Compound, Method, n-type SBH [eV]
orthorhombic perovskite-type SrHfO3(001) with a Pb(001) overlayer, ML-r2SCAN+rVV10 with HSE06 band edges, 2.09
Re(0001) on LaAlO3(10−10) (rhombohedral perovskite structure), ML-r2SCAN+rVV10 with HSE06 band edges, 1.87
rhombohedral oxyfluoride-type YOF(0001) with a Na(110) overlayer, ML-r2SCAN+rVV10 with HSE06 band edges, 1.27
Nb(110) on CdF2(110) (fluorite structure), ML-r2SCAN+rVV10 with HSE06 band edges, -0.04
β-NaFeO2-type MgSiN2(100) with a Cu(111) overlayer, ML-r2SCAN+rVV10 with HSE06 band edges, 3.30
rutile-type SnO2(101) with a Pt(001) overlayer, ML-r2SCAN+rVV10 with HSE06 band edges, 0.38
andalusite-type Al2SiO5(001) with a Sn(100) overlayer, ML-r2SCAN+rVV10 with HSE06 band edges, 3.49
In2O3(0001) (corundum type) with a Cu(111) overlayer, ML-r2SCAN+rVV10 with HSE06 band edges, -0.05
GeO2(0001) (quartz type) with a W(110) overlayer, ML-r2SCAN+rVV10 with HSE06 band edges, 0.83
A-type sesquioxide-type La2O3(0001) with a Ga(010) overlayer, ML-r2SCAN+rVV10 with HSE06 band edges, 1.99
scheelite-type HfGeO4(001) with a Pd(111) overlayer, ML-r2SCAN+rVV10 with HSE06 band edges, 2.34
scheelite-type PbWO4(101) with an Ag(111) overlayer, ML-r2SCAN+rVV10 with HSE06 band edges, 1.95
SiO2(0001) (quartz type) with a Ti(0001) overlayer, ML-r2SCAN+rVV10 with HSE06 band edges, 2.12
rock salt-type KBr(110) with a Pt3Sn(111) overlayer, ML-r2SCAN+rVV10 with HSE06 band edges, 2.93
Re(0001) on LaInO3(010) (orthorhombic perovskite structure), ML-r2SCAN+rVV10 with HSE06 band edges, 1.55
Ti-terminated orthorhombic perovskite-type CaTiO3(010) with a Pd(001) overlayer, ML-r2SCAN+rVV10 with HSE06 band edges, 1.00